Estimated by a model fitted to DFT

compound & system & functional & energy gain upon Y_Hf(0) + Li_i(+1) → Y_Hf–Li_i(+1) [eV] \\
\hline
m-HfO2 & Y on Hf's site next to interstitial Li & ML-HSE06 & 0.13 \\